ML estimates for known or invented materials

| crystal | space group | case | functional | remark | result |
|---|---|---|---|---|---|
| Cd₂SnGeP₄ | No. 82 | In_Cd defect, optimal growth conditions for forming the defect | ML-r2SCAN with HSE06 band edges | further charges may be stable | energy of defect formation with the Fermi level at the gap centre 0.04 eV |
| Np3AlAg3B15Se22 | Pmmn | - | ML-r2SCAN meta-GGA | - | estimated band-gap energy 1.09 eV |
| RbTcO₄ | No. 88 | Va_O defect | ML-HSE06 hybrid DFT | further charges may be stable | donor level (1+/0) above Ev 2.97 eV |
| BaₓSr₁₋ₓZrO₃ (x = 0.5)/LaₓY₁₋ₓLuO₃ (x = 0.5) heterostructure on a (001) Ba₀.₅Sr₀.₅ZrO₃ substrate | - | - | an ML model of a dielectric-dependent hybrid with spin–orbit coupling | this method failed a lab check | valence band discontinuity ΔEv (positive if higher in Ba₀.₅Sr₀.₅ZrO₃) -0.78 eV |